Estimates, from a fitted model

# ML-estimated volume modulus [GPa]; ML-estimated formation enthalpy [eV/atom]
CdSb2Sr2 (P63/mmc, #194) is 37.5 -0.90
CdF7LiZn2 (Fd-3m, #227) is 82 -2.66
Mg0.8177Mn0.1443Al0.098Si0.94O2.989 is 147 -3.14
ClK3O4W is 26.3 -2.30
Cu0.7Ni0.3WO4 is 155 -1.83
Ca3ScCO3F7 is 73 -3.63
La2Pt0.06Pd0.94 (P-3m1) is 47.0 -0.62
FFe2N is 133 -0.94
Al2As2CaO7 is 62 -2.60
GeNi2 is 178 -0.31
In8IrRu2 is 95 -0.23
FeNaP (P4/nmm, #129) is 56 -0.54
Tb0.7Er0.3 is 40.7 -0.08
GeMn7Ti2 is 128 -0.31
H2O5PtSe is 43.0 -0.85
SmNi4Cd is 130 -0.32
Mn2O5Sb is 157 -1.89
Mn2Fe0.94Co1.06P2 is 141 -0.59
AlGeNaO4 is 57 -2.59
Fe2Ge9Sr (P6/mmm, #191) is 83 -0.18
Hg2Ir3 is 190 0.19
CoLaSn is 71 -0.55
GaNaO6Ti2 is 123 -2.85
Sr(NaS)2 (P-3m1) is 38.7 -1.76